formula; functional; remark; work per unit area to separate the interface into two free surfaces [J/m^2]
SrF₂(111) (Fm-3m) grown on Sr₂PdO₃(001) (Immm); ML-r²SCAN+rVV10; this method failed a lab check; 0.61
Pm-3n Cr3Si(100) on Pa-3 RuS2(100); ML-r²SCAN+rVV10; this method failed a lab check; 3.11
MoS₂(0001) (R3m) grown on La₂O₃(0001) (P-3m1); ML-r²SCAN+rVV10; this method failed a lab check; 0.39
Re(10-11) (P6₃/mmc) grown on Bi₂SiO₅(100) (Cmc2₁); ML-r²SCAN+rVV10; this method failed a lab check; 2.91
P63/mmc LaSeF(10-10) on C2/c LiTa3O8(110); ML-r²SCAN+rVV10; this method failed a lab check; 0.90
Cu(110) (Fm-3m) grown on SrIn₂P₂(0001) (P6₃/mmc); ML-r²SCAN+rVV10; this method failed a lab check; 2.33
C(0001) (P6₃/mmc) grown on K₂MgH₄(001) (I4/mmm); ML-r²SCAN+rVV10; this method failed a lab check; 0.25
Im-3m Li(110) on P63/mmc WS2(0001); ML-r²SCAN+rVV10; this method failed a lab check; 0.80
I41/amd Sn(100) on Fdd2 Au2O3(110), fit 2; ML-r²SCAN+rVV10; this method failed a lab check; 3.52
LiO(11-20) (P6₃/mmc) grown on NiGe(001) (Pnma); ML-r²SCAN+rVV10; this method failed a lab check; 2.33
P63/mmc BN(0001) on Amm2 BaTiO3(100); ML-r²SCAN+rVV10; this method failed a lab check; 0.47
Ti₈C₅(01-15) (R-3m) grown on Sc₆MoO₁₂(01-12) (R-3); ML-r²SCAN+rVV10; this method failed a lab check; 2.88
Fm-3m Pt(100) on Pm-3m Ca3BiN(110); ML-r²SCAN+rVV10; this method failed a lab check; 2.29
LaRu₂(111) (Fd-3m) grown on Ti₂GaN(0001) (P6₃/mmc); ML-r²SCAN+rVV10; this method failed a lab check; 3.26
Ca₃AsN(100) (Pnma) grown on InP(110) (F-43m); ML-r²SCAN+rVV10; this method failed a lab check; 1.24
CuAl₂(110) (I4/mcm) grown on CaCN₂(01-12) (R-3m); ML-r²SCAN+rVV10; this method failed a lab check; 0.74
I4/mmm WSi2(001) on P4/mmm CoPt(001), fit 2; ML-r²SCAN+rVV10; this method failed a lab check; 4.79
La₂O₃(0001) (P-3m1) grown on ZnGeO₃(0001) (R-3), fit 2; ML-r²SCAN+rVV10; this method failed a lab check; 1.10
Au(110) (Fm-3m) grown on InNbO₄(010) (P2/c); ML-r²SCAN+rVV10; this method failed a lab check; 0.94
Re(10-10) (P6₃/mmc) grown on Ge(100) (Fd-3m), fit 2; ML-r²SCAN+rVV10; this method failed a lab check; 3.26
HfN(100) (Fm-3m) grown on Co₃O₄(100) (Fd-3m), fit 2; ML-r²SCAN+rVV10; this method failed a lab check; 4.50
SrHCl(001) (P4/nmm) grown on WS₂(0001) (P6₃/mmc); ML-r²SCAN+rVV10; this method failed a lab check; 0.24
Hf(0001) (P6₃/mmc) grown on CsS(011) (Immm); ML-r²SCAN+rVV10; this method failed a lab check; 1.74
BiSe₂(100) (C2/m) grown on Pd(100) (Fm-3m); ML-r²SCAN+rVV10; this method failed a lab check; 2.58